Crystal, Space group, Functional, Average sound velocity [km s⁻¹]
SrCa₂Pd₂Rh₇, R3̄m, ML-r2SCAN meta-GGA, 2.82
Y₂RuZn₄Cu₂, I4/mmm, ML-r2SCAN meta-GGA, 2.48
Sr₄Zn₃W₁₄, I4mm, ML-r2SCAN meta-GGA, 2.43
NbPd5Rb2, I4/mmm, ML-r2SCAN meta-GGA, 1.89